Machine-learning estimates for possibly hypothetical materials (not calculations).

ML-r²SCAN+rVV10 run on amorphous As0.42Ge0.29In0.29 (remark: a learned potential made the glass) finished: density = 5.88 g/cm³
ML-r²SCAN+rVV10 run on amorphous Al oxynitride with 29% N (remark: a learned potential made the glass) finished: density = 3.10 g/cm³
ML-r²SCAN+rVV10 run on amorphous Nb0.51Al0.49O2.01 (remark: a learned potential made the glass) finished: density = 4.01 g/cm³
ML-r²SCAN+rVV10 run on amorphous Si0.51Y0.35La0.07Zr0.07O1.79 (remark: a learned potential made the glass) finished: density = 3.99 g/cm³